As–Te–Se glass (14 at.% As, 19 at.% Te and 67 at.% Se) by ML-r2SCAN+rVV10 (remark: a learned potential made the glass) -> energy of formation 0.07 eV/atom
P2$_{1}$/c Pb$_{2}$O$_{3}$(100) with a C2/m MnPS$_{3}$(001) overlayer by ML-r2SCAN+rVV10 with HSE06 band edges -> ΔE$_{v}$ (MnPS$_{3}$ relative to Pb$_{2}$O$_{3}$) -0.74 eV